Surrogate-model predictions

Compound  Functional  Remark  Work of separation [J/m²]
tetragonal Mo2B(001)/orthorhombic SrBi2Ta2O9(100) interface  surrogate r2SCAN+rVV10  this method failed a lab check: work of separation  3.82
P63/mmc Ti(0001) on Pm-3m LaB6(111)  surrogate r2SCAN+rVV10  -  4.07
fcc Co(110)/cubic Li2Te(110) interface  surrogate r2SCAN+rVV10  this method failed a lab check: work of separation  1.23
orthorhombic AuSn4(010)/cubic SrTl(100) interface  surrogate r2SCAN+rVV10  -  1.62
Li(110) on a Ti-terminated Ti2GaC(0001) substrate  surrogate r2SCAN+rVV10  this method has passed no lab check, and failed one on pairs that react  2.05
hexagonal Zn(10-10)/tetragonal V3B2(110) interface  surrogate r2SCAN+rVV10  -  3.68
hexagonal TaSi2(0001)/cubic SrHg(110) interface  surrogate r2SCAN+rVV10  -  2.03
CuZn(110) on a TiN(110) substrate  surrogate r2SCAN+rVV10  this method has passed no lab check, and failed one on pairs that react  2.82
I4/mcm Ni2B(101) on I-42d CuGaS2(101)  surrogate r2SCAN+rVV10  this method failed a lab check: work of separation  1.66
R-3m YOF(0001) on R-3 SbI3(0001)  surrogate r2SCAN+rVV10  -  0.24
anti-ThCr2Si2-type La2BiO2(103)/hexagonal WC(10-11) interface  surrogate r2SCAN+rVV10  -  1.89
Ni(111) on a Si-terminated CoSi(111) substrate  surrogate r2SCAN+rVV10  this method has passed no lab check, and failed one on pairs that react  4.24